Rough figures, taken from calculations and perturbed at random

Diffusion of interstitial Ga in corundum Al$_{2}$O$_{3}$ (R$\bar{3}$c) (singly positive) was studied in approximate HSE06, where its migration barrier for 3D percolation equals 1.85 eV.

Diffusion of interstitial Pt in anatase TiO$_{2}$ (I4$_{1}$/amd) (doubly positive) was studied in approximate r²SCAN, where its migration barrier for 3D percolation equals 1.31 eV.

Diffusion of the Cl$_{\mathrm{O}}$-V$_{\mathrm{O}}$ complex in rutile SnO$_{2}$ (P4$_{2}$/mnm) (triply positive) was studied in approximate r²SCAN, where its migration barrier for 3D percolation equals 2.32 eV.

Diffusion of interstitial vanadium in diamond-cubic Si (Fd$\bar{3}$m) (doubly positive, unpaired electrons: 3) was studied in approximate HSE06, where its migration barrier for 3D percolation equals 1.53 eV.